Machine-learning estimates, not calculations

I4/mmm Mn2Au(001) on R-3m NaScO2(10-14) was studied in ML-r2SCAN+rVV10 (remark: this method failed a lab check: work of separation), where its work of interfacial separation equals 1.82 J/m².

Within ML-r2SCAN+rVV10, the potassium bromide (100)/Te2SO7(010) interface is found to have a work of interfacial separation of 0.13 J/m².

the nickel(100)/copper dialuminide (110) interface was studied in ML-r2SCAN+rVV10, where its work of interfacial separation equals 4.53 J/m².

Within ML-r2SCAN+rVV10, the Nb3Te(111)/barium triselenide (100) interface (remark: this method failed a lab check: work of separation) is found to have a work of interfacial separation of 3.32 J/m².

R-3m Y2C(0001) on P-3m1 SnS2(0001) was studied in ML-r2SCAN+rVV10 (remark: this method failed a lab check: work of separation), where its work of interfacial separation equals 3.52 J/m².

the osmium diphosphide (101)/strontium stannate (101) interface was studied in ML-r2SCAN+rVV10, where its work of interfacial separation equals 1.99 J/m².

Within ML-r2SCAN+rVV10, the trichromium silicide (111)/tin(110) interface is found to have a work of interfacial separation of 2.96 J/m².

the cobalt distannide (101)/YCu5(10-10) interface was studied in ML-r2SCAN+rVV10, where its work of interfacial separation equals 2.3 J/m².

the Mo3B2(201)/SrBiO3(010) interface was studied in ML-r2SCAN+rVV10 (remark: this method failed a lab check: work of separation), where its work of interfacial separation equals 3.22 J/m².

Within ML-r2SCAN+rVV10, Ibam Ba2ZnSb2(010) on R-3m Cs2O(0001) is found to have a work of interfacial separation of 0.22 J/m².

the titanium(III) oxide (0001)/lead selenide (111) interface was studied in ML-r2SCAN+rVV10 (remark: this method failed a lab check: work of separation), where its work of interfacial separation equals 1.44 J/m².

Within ML-r2SCAN+rVV10, the CuAl(11-2)/vanadium aluminum carbide (10-10) interface is found to have a work of interfacial separation of 2.62 J/m².

Within ML-r2SCAN+rVV10, the scandium tantalate (010)/AlGaN2(010) [wurtzite (10-10)] interface is found to have a work of interfacial separation of 2.03 J/m².

Within ML-r2SCAN+rVV10, the ScPd3(100)/barium chloride (001) interface (remark: this method failed a lab check: work of separation) is found to have a work of interfacial separation of 0.86 J/m².

Within ML-r2SCAN+rVV10, the argon(100)/gallium arsenide (100) interface is found to have a work of interfacial separation of 0.14 J/m².

tungsten(110) on a zirconium monosilicide (210) (FeB type) substrate was studied in ML-r2SCAN+rVV10 (remark: this method has passed no lab check, and failed one on pairs that react), where its work of separation (WoS) equals 4.05 J/m².

Within ML-r2SCAN+rVV10, Fm-3m Mg2Si(110) on Fm-3m ZrO2(110) is found to have a work of interfacial separation of 1.67 J/m².

iron(110) on an yttrium orthoaluminate (100) (orthorhombic perovskite type) substrate was studied in ML-r2SCAN+rVV10 (remark: this method failed a lab check: a work of adhesion's change between two substrates), where its work of separation (WoS) equals 1.75 J/m².

the LaMg2(100)/PtGeSe(100) interface was studied in ML-r2SCAN+rVV10 (remark: this method failed a lab check: work of separation), where its work of interfacial separation equals 2.44 J/m².

the lithium iodide (110)/AlInAs2(112) [zincblende (110)] interface was studied in ML-r2SCAN+rVV10, where its work of interfacial separation equals 0.64 J/m².

Within ML-r2SCAN+rVV10, Fm-3m MgO(100) on P63/mmc AgCoO2(0001) is found to have a work of interfacial separation of 0.8 J/m².

the tantalum nitride (10-11) (P-6m2)/nickel diantimonide (010) interface was studied in ML-r2SCAN+rVV10, where its work of interfacial separation equals 2.65 J/m².

the tin(110)/LaZn(110) interface was studied in ML-r2SCAN+rVV10, where its work of interfacial separation equals 2.11 J/m².

Within ML-r2SCAN+rVV10, the hafnium diboride (10-11)/nickel(II) sulfide (11-20) interface is found to have a work of interfacial separation of 2.59 J/m².